Estimates for ideal, clean interfaces

| Formula | Method | Remark | Work of separation [J m-2] |
|---|---|---|---|
| YZn(110)/ferroelectric orthorhombic ZrO2(100) junction | estimated r²SCAN+rVV10 | this method failed a lab check: work of separation | 1.69 |
| RuGe(100)/PdF4(100) junction | estimated r²SCAN+rVV10 | - | 3.2 |
| Ag3Sn(100)/CsBr(110) junction | estimated r²SCAN+rVV10 | this method failed a lab check: work of separation | 0.35 |
| Ti3Se4(10-10)/TbZn(110) junction | estimated r²SCAN+rVV10 | - | 2.01 |
| CuPd(110) on top of fluorite-type CdF2(111) | estimated r²SCAN+rVV10 | this method failed a lab check: a work of adhesion's change between two substrates | 0.83 |
| Zr5Al3C(10-10)/VFeSb(110) junction | estimated r²SCAN+rVV10 | this method failed a lab check: work of separation | 3.16 |
| Os(0001)/Ti9Se2(100) junction | estimated r²SCAN+rVV10 | - | 5.06 |
| SrV2O6(001)/MoO3(100) junction | estimated r²SCAN+rVV10 | - | 0.19 |
| Pt3Ge(211)/Zr(10-10) junction | estimated r²SCAN+rVV10 | - | 4.95 |
| hexagonal NbN(10-11)/LaRu2(100) junction | estimated r²SCAN+rVV10 | - | 3.53 |
| cubic PbTiO3(100)/Sr3Ti2O7(001) junction | estimated r²SCAN+rVV10 | - | 2.81 |
| Pd13Te3(111)/YIr2(111) junction | estimated r²SCAN+rVV10 | - | 3.79 |